Compound	Symmetry	Theory	E$_{form}$ [eV per atom]
Cs3Rb14Na7MnV7Cl48	P-1	ML-r2SCAN+U+rVV10	-1.96